Estimates for ideal, clean interfaces

ML-estimated r2SCAN+rVV10 predicts that a film of TaS$_{2}$(0001) (P6$_{3}$/mmc) on ThO$_{2}$(111) (Fm$\bar{3}$m) (remark: this method failed a lab check: work of separation) has a work of separation of 0.6 J/m2.
ML-estimated r2SCAN+rVV10 gives a film of FePt(001) (P4/mmm) on Co$_{2}$Al$_{9}$(011) (P2$_{1}$/c) a work of separation of 4.4 J/m2.
ML-estimated r2SCAN+rVV10 gives W(110)/anti-CdI2-structured Nb$_{2}$C(01$\bar{1}$2) (remark: this method has passed no lab check, and failed one on pairs that react) a work of separation of 4.2 J/m2.
ML-estimated r2SCAN+rVV10 gives a film of Ru(0001) (P6$_{3}$/mmc) on K$_{2}$S$_{3}$(010) (Cmc2$_{1}$) (remark: this method failed a lab check: work of separation) a work of separation of 2.7 J/m2.
ML-estimated r2SCAN+rVV10 gives Fm-3m Cu(111) on P42/nmc ZrO2(001) (remark: this method failed a lab check: work of separation) a work of separation of 0.9 J/m2.
ML-estimated r2SCAN+rVV10 predicts that a film of PdHg(111) (P4/mmm) on TiAl(101) (P4/mmm) has a work of separation of 3 J/m2.
ML-estimated r2SCAN+rVV10 gives Cmc21 WP2(010) on Cmcm LaRh(010) a work of separation of 2.4 J/m2.
ML-estimated r2SCAN+rVV10 gives Pt(001)/YB-terminated aluminium diboride-structured YB$_{2}$(11$\bar{2}$1) (remark: this method has passed no lab check, and failed one on pairs that react) a work of separation of 4.7 J/m2.
ML-estimated r2SCAN+rVV10 gives a film of NdTe(100) (Fm$\bar{3}$m) on ZnSe$_{2}$(100) (Pa$\bar{3}$) (remark: this method failed a lab check: work of separation) a work of separation of 1.4 J/m2.
ML-estimated r2SCAN+rVV10 gives a film of InPO$_{4}$(010) (Cmcm) on ZnO(10$\bar{1}$0) (P6$_{3}$mc) a work of separation of 1.5 J/m2.
ML-estimated r2SCAN+rVV10 predicts that a film of NiGe(001) (Pnma) on Ir(111) (Fm$\bar{3}$m) has a work of separation of 3.5 J/m2.
ML-estimated r2SCAN+rVV10 gives a film of NdZn(110) (Pm$\bar{3}$m) on PdTe(10$\bar{1}$0) (P6$_{3}$/mmc) a work of separation of 2 J/m2.
ML-estimated r2SCAN+rVV10 gives a film of Ta$_{3}$B$_{2}$(110) (P4/mbm) on BaAu$_{2}$O$_{4}$(112) (I4$_{1}$/a) (remark: this method failed a lab check: work of separation) a work of separation of 6.9 J/m2.
ML-estimated r2SCAN+rVV10 gives a film of TiW(111) (Fd$\bar{3}$m) [bcc (111)] on PtP$_{2}$(100) (Pa$\bar{3}$) (remark: this method failed a lab check: work of separation) a work of separation of 4 J/m2.
ML-estimated r2SCAN+rVV10 predicts that a film of ZrRh$_{3}$(100) (Pm$\bar{3}$m) on La$_{2}$Sn$_{2}$O$_{7}$(100) (Fd$\bar{3}$m) (remark: this method failed a lab check: work of separation) has a work of separation of 2.2 J/m2.
ML-estimated r2SCAN+rVV10 predicts that P63/mmc Ti2GaC(0001) on I41/amd MoB(001) has a work of separation of 5.3 J/m2.